ML estimates for possibly hypothetical materials.

La2Zn3AuTi4 (P-4m2)
functional: ML-r²SCAN
smallest eigenvalue of the unscreened plasma frequency tensor: 1.46 eV

Zr4SnC2S (R3)
functional: ML-r²SCAN
smallest eigenvalue of the unscreened plasma frequency tensor: 2.26 eV

BiNb2O6 (C2/m)
functional: ML-r²SCAN
smallest eigenvalue of the unscreened plasma frequency tensor: 0.55 eV

Y3Mg2Zr2Zn3Ni6Rh4 (P63/mmc)
functional: ML-r²SCAN
smallest eigenvalue of the unscreened plasma frequency tensor: 2.59 eV

HfPd3Cu (C2/c)
functional: ML-r²SCAN
smallest eigenvalue of the unscreened plasma frequency tensor: 3.50 eV

Pd4Si2GeBi (I4/mmm)
functional: ML-r²SCAN
smallest eigenvalue of the unscreened plasma frequency tensor: 4.23 eV

Ba2Rh3AgSb4 (barium rhodium silver antimonide) (P-4m2)
functional: ML-r²SCAN
smallest eigenvalue of the unscreened plasma frequency tensor: 2.60 eV

V4Sn3As5 (Cm)
functional: ML-r²SCAN
smallest eigenvalue of the unscreened plasma frequency tensor: 1.29 eV

Ti4InC2Ge (P-6m2)
functional: ML-r²SCAN
smallest eigenvalue of the unscreened plasma frequency tensor: 2.27 eV

Mg3IrAl3Si2 (magnesium iridium aluminum silicide) (P-62m)
functional: ML-r²SCAN
smallest eigenvalue of the unscreened plasma frequency tensor: 4.75 eV

Pd-Al-Ga compound Pd2Al9Ga (P4/mmm)
functional: ML-r²SCAN
smallest eigenvalue of the unscreened plasma frequency tensor: 6.28 eV

HfPt4P3 (hafnium platinum phosphide) (Pmma)
functional: ML-r²SCAN
smallest eigenvalue of the unscreened plasma frequency tensor: 2.11 eV

YMgPa4Sn4Se3S3 (P3m1)
functional: ML-r²SCAN
smallest eigenvalue of the unscreened plasma frequency tensor: 0.57 eV

Sc2MgSi2 (P4/mbm)
functional: ML-r²SCAN
smallest eigenvalue of the unscreened plasma frequency tensor: 2.51 eV

Sn-Al compound Sn8Al (I4/mmm)
functional: ML-r²SCAN
smallest eigenvalue of the unscreened plasma frequency tensor: 8.98 eV

RuSbAsO (P4/nmm)
functional: ML-r²SCAN
smallest eigenvalue of the unscreened plasma frequency tensor: 0.94 eV

Mn-Cu-Ni-Ga compound MnCuNiGa (Pmmm)
functional: ML-r²SCAN
smallest eigenvalue of the unscreened plasma frequency tensor: 4.86 eV

Mg8Ni2Pt (C2/m)
functional: ML-r²SCAN
smallest eigenvalue of the unscreened plasma frequency tensor: 4.81 eV

TiAsSe4 (C2/m)
functional: ML-r²SCAN+rVV10
smallest eigenvalue of the unscreened plasma frequency tensor: 1.57 eV

Y3ZrTa5Cr15C12 (P6/mmm)
functional: ML-r²SCAN
smallest eigenvalue of the unscreened plasma frequency tensor: 1.22 eV

AgSr2MgCu (P4/mmm)
functional: ML-r²SCAN
smallest eigenvalue of the unscreened plasma frequency tensor: 3.55 eV

Sc-Zn-Ta compound ScZn2Ta (P4mm)
functional: ML-r²SCAN
smallest eigenvalue of the unscreened plasma frequency tensor: 3.13 eV

Zr3Rh2AuNi3 (P-62m)
functional: ML-r²SCAN
smallest eigenvalue of the unscreened plasma frequency tensor: 2.73 eV

Ca-Mg-Zn compound CaMg9Zn3 (Pmmn)
functional: ML-r²SCAN
smallest eigenvalue of the unscreened plasma frequency tensor: 4.28 eV